Properties predicted by machine learning for known or invented materials (not calculations)

[ML-r2SCAN+rVV10] Rb10Mg3Sn2Sb2P6 (space group P4/n): valence-band hole effective mass = 1.93 m0
[ML-r2SCAN+rVV10] MgCl2·6H2O (space group P321): valence-band hole effective mass = 4.1 m0